## Si0.6Zr0.4OxNy glass (N/(N+O) = 0.22)
ML-r2SCAN with HSE06's shift results
remark: a learned potential made the glass; this method failed a lab check
estimated optical band gap (Tauc): 4.19 eV

## single-layer ZrS2/TaN(100)
ML-r2SCAN+rVV10 results
unrelaxed work of separation W_sep: 2.10 J m⁻²

## Y4O4S3 (Amm2)
ML-r2SCAN results
ε(0): 16.1

## Cr in Ni at 600 K
ML-r2SCAN results
free energy change per solute atom on segregation from the bulk to grain boundaries: -0.18 eV

## crystalline MoZrC2 on amorphous ZrO2 with 4.5 O/nm² between them
ML-r2SCAN results
remark: a learned potential made the glass; this method failed a lab check
metal gate effective work function: 3.79 eV

## tetragonal Mg5 O1 S4 (I-4m2, No. 119)
ML-HSE06 results
estimated electronic band gap: 4.09 eV

## orthorhombic Al1 Co2 Pr1 (Pmma, No. 51), (001) facet
ML-r2SCAN results
S adsorption energy (r2SCAN): -2.64 eV

## P63/mmc Co(10-11) on P-6m2 GaSe(0001)
ML-r2SCAN+rVV10 results
remark: this method failed a lab check
work of separation W_sep: 0.82 J m⁻²

## junction between Hg0.375Mg0.625Te and Hg0.3125Cd0.625Mg0.0625Se0.0625Te0.9375 on CdTe(110)
ML-HSE06+SOC results
remark: this method failed a lab check
Ev(Hg0.375Mg0.625Te) - Ev(Hg0.3125Cd0.625Mg0.0625Se0.0625Te0.9375): -0.29 eV

## amorphous Al0.6Lu0.4O1.5 on Ge
ML-r2SCAN with hybrid band edges results
remark: a learned potential made the glass; this method failed a lab check
ΔEc (Al0.6Lu0.4O1.5 minus Ge): 2.88 eV

## tetragonal magnesium germanium nitride (MgGeN2) (I-42d, No. 122), Ni substitutional on Mg
ML-HSE06 results
remark: further charges may be stable
donor level (+/0) above Ev: 0.92 eV

## monoclinic Mo5 V5 W2 (C2/m, No. 12), interchange of one Mo atom and one W atom, charge: 0
ML-r2SCAN results
energy required to interchange two atoms on nearby lattice sites: -0.18 eV

## monoclinic Ge2 O6 Ti1 (C2/c, No. 15)
ML-r2SCAN results
ε(0): 12.6

## orthorhombic Ag3 Se4 Ta1 (Pnma, No. 62), calculated at 300 K
ML-r2SCAN+rVV10 results
κL (isotopically pure): 0.43 W m⁻¹ K⁻¹

## tetragonal silver selenogallate (AgGaSe2) (I-42d, No. 122)
ML-r2SCANh results
optical permittivity ε_opt: 7.07

## AlSiMoRhO8 (P-1)
ML-r2SCAN+U results
estimated electronic band gap: 1.05 eV